Q: What does ML-r²SCAN+rVV10 give for amorphous S₃₃Ge₃₆Te₂₁Se₁₀ (remark: a learned potential made the glass)?
A: The formation energy is -0.1 eV/atom.

Task: estimate the ML-r²SCAN+rVV10 result for amorphous W77Zr23 oxide (remark: a learned potential made the glass).
Answer: formation energy -2.5 eV/atom

Task: estimate the ML-r²SCAN+rVV10 result for amorphous Si95H5 at 2.280 g/cm³ (remark: a learned potential made the glass).
Answer: formation energy 0.3 eV/atom

Task: estimate the ML-r²SCAN+rVV10 result for amorphous 95.3ZrO₂–4.7K₂O (mol%) (remark: a learned potential made the glass).
Answer: formation energy -3.6 eV/atom